Predictions of a model fitted to DFT for real and hypothetical materials (not first-principles results):

At the ML-DFT-r2SCAN level, a neutral vacant magnesium site in CoMg12Pr2 (P4/nbm) (Mg-rich) shows a unrelaxed formation energy of 1.1 eV.
According to ML-DFT-r2SCAN, a neutral vacant oxygen site in Ag2Ca2NiO2Se2 (I4/mmm) (O-rich) has a unrelaxed formation energy of 4.6 eV.
According to ML-r²SCAN+rVV10, a neutral As vacancy in Ba5As3 (P63/mcm) (As-rich) has a unrelaxed formation energy of 3.9 eV.
At the ML-DFT-r2SCAN level, a neutral vacant gold site in Au3Rh (P4/mmm) (Au-rich) shows a unrelaxed formation energy of 0.8 eV.
According to ML-DFT-r2SCAN, a neutral vacant arsenic site in AsNiRh (P4/nmm) (As-rich) has a unrelaxed formation energy of 3.5 eV.
According to ML-DFT-r2SCAN, a neutral vacant tantalum site in Al7As2O23Ta3 (P2/c) (Ta-rich) has a unrelaxed formation energy of 19 eV.
At the ML-DFT-r2SCAN level, a neutral vacant hafnium site in CHf (P-6m2) (Hf-rich) shows a unrelaxed formation energy of 9 eV.
According to ML-DFT-r2SCAN, a neutral vacant nickel site in B6Ge2Ni21 (Fm-3m) (Ni-rich) has a unrelaxed formation energy of 1.0 eV.